1. CaMgCu₂ [R3̄m, #166], neutral Cu vacancy, Cu-rich: ML-r²SCAN E_f 0.57 eV
2. Li₂Mo₃Te₄ [P1̄, #2], neutral Te vacancy, Te-rich: ML-r²SCAN E_f 2.76 eV
3. RbGe3NO9 [P-6c2], neutral Rb vacancy, Rb-rich: ML-r²SCAN E_f 6.08 eV
4. Fe₂O₂(CO₃) [C2/c, #15], neutral Fe vacancy, Fe-rich: ML-r²SCAN E_f 6.47 eV